melt-quenched amorphous Ca0.85In0.15O1.075 / ML-r²SCAN (remark: a learned potential made the glass) / total dielectric constant (electronic + ionic) 14